According to ML-r2SCAN+U, the (0001) trigonal NiCrTeO₆ surface (space group P3̄1c) has an ionization energy of 7.23 eV.